Surrogate-model predictions

formula  theory  remark  work of separation W$_{sep}$ [J/m²]
P63/mmc BN(0001) on P21/m HfSe3(001)  ML-r2SCAN+rVV10  -  0.3
Fm$\bar{3}$m Pt(111)/Pm$\bar{3}$n Nb$_{3}$Sn(110)  ML-r2SCAN+rVV10  -  6.09
Pnma NiGe(101)/P6$_{3}$/mmc BaAgP(0001)  ML-r2SCAN+rVV10  this method failed a lab check: work of separation  1.02
P$\bar{6}$m2 NbN(10$\bar{1}$0)/P6$_{3}$/mmc Pt$_{2}$B(10$\bar{1}$0)  ML-r2SCAN+rVV10  -  2.87
P$\bar{3}$m1 Sb$_{2}$Te(0001)/Pna2$_{1}$ MgSiN$_{2}$(010)  ML-r2SCAN+rVV10  this method failed a lab check: work of separation  0.43
Fm$\bar{3}$m Pd(110)/C2/c ZnSiO$_{3}$(110)  ML-r2SCAN+rVV10  this method failed a lab check: work of separation  1.24
Pm$\bar{3}$m LaSn$_{3}$(100)/Pm$\bar{3}$m ScPt$_{3}$(111)  ML-r2SCAN+rVV10  -  2.77
P6$_{2}$22 NbSi$_{2}$(10$\bar{1}$0)/Pm$\bar{3}$m LiTl(100)  ML-r2SCAN+rVV10  -  1.93
F$\bar{4}$3m GaP(100)/Cm InGa$_{3}$N$_{4}$(010) [wurtzite (11-20)]  ML-r2SCAN+rVV10  -  1.8
Cmmm Ta5B6(010) on Pm-3m FeRh(110)  ML-r2SCAN+rVV10  -  5.12
I4/mmm In(001)/Pnma Nb$_{2}$C(100)  ML-r2SCAN+rVV10  -  2.78
I$\bar{4}$2d CuGaSe$_{2}$(110)/F$\bar{4}$3m AlAs(100)  ML-r2SCAN+rVV10  -  0.9
P-6m2 WC(10-10) on Fm-3m Rb2S(111)  ML-r2SCAN+rVV10  this method failed a lab check: work of separation  0.66
Pm$\bar{3}$m BaSnO$_{3}$(110)/Pnma Sb$_{2}$Se$_{3}$(101)  ML-r2SCAN+rVV10  -  0.65
R32 Ni$_{3}$Se$_{2}$(10$\bar{1}$1)/Cmcm TaB(111)  ML-r2SCAN+rVV10  -  2.53
R3m MoS2(0001) on I-42m Cu2CdSnTe4(103)  ML-r2SCAN+rVV10  -  0.19
P4/mmm NbIr(110)/P$\bar{6}$m2 NbN(10$\bar{1}$1)  ML-r2SCAN+rVV10  -  4.49
P4/mmm Ba$_{2}$Nb$_{5}$O$_{9}$(001)/Im$\bar{3}$m Na(100)  ML-r2SCAN+rVV10  -  1.34
Fm$\bar{3}$m Cu(100)/I4/m Nb$_{5}$Te$_{4}$(110)  ML-r2SCAN+rVV10  -  1.53
P6$_{3}$/mmc Zr(10$\bar{1}$1)/Fm$\bar{3}$m CeO$_{2}$(111)  ML-r2SCAN+rVV10  this method failed a lab check: work of separation  3.24
P6/mmm YB$_{2}$(10$\bar{1}$1)/I4/mmm OsAl$_{2}$(001)  ML-r2SCAN+rVV10  this method failed a lab check: work of separation  2.52
P6$_{3}$/mmc Tl(0001)/Pnma MoGe$_{2}$(001)  ML-r2SCAN+rVV10  -  1.81
I4mm Pb$_{2}$ZrTiO$_{6}$(100) [perovskite (110)]/F$\bar{4}$3m ZnSe(110)  ML-r2SCAN+rVV10  -  0.81
Fm-3m Rh(100) on Pnma CoB(001)  ML-r2SCAN+rVV10  -  5.24